Estimates, from a fitted model

Each compound, then its ML-estimated point of fusion [K]
PrTa$_3$Se$_9$ 1578
Pr$_{0.3}$Ce$_{0.7}$B$_{5.87}$ 2866
NdO$_6$ (#221) 730
KSn$_2$I$_5$ 617
Y2P (Pnma) 2117
Si$_{0.16}$Ge$_{0.84}$ 1027
TlIn$_{0.8}$Al$_{0.2}$Te$_{2.04}$ 986
BaGa 1023
AgInO$_4$Zn$_2$ (#121) 1503
Mn$_3$Ge$_4$ (#71) 1077
BaBrCl (barium chlorobromide) 1115
AgBi(InSe$_3$)$_2$ 973
NaGaS$_2$ 1167
Ga$_{0.4}$Al$_{1.6}$O$_3$ 2087
LaSn2Tl2Hg 888
Te4AgC23Cl3H12O6 586
PbCr$_4$O$_7$ (#31) 1917
Mn$_{0.2}$Ba$_{0.8}$O (#225) 1705
Cs3GdBr6 1006
DyZn2 1335
Bi$_5$I$_7$ (#9) 610
K$_2$LuF$_5$ 1231
Ca0.7Sr0.3F2 1556
Sb4Se3S 855
HoSI 1707
GeBr (#137) 476
Cs$_3$PrBr$_6$ 1035
Eu$_2$Si$_2$O$_7$ (europium pyrosilicate) 1901
PbBr$_4$ (plumbic bromide) 394
RbEuCl$_4$ 883
Sr7Ni3 795
CuPb$_3$ 538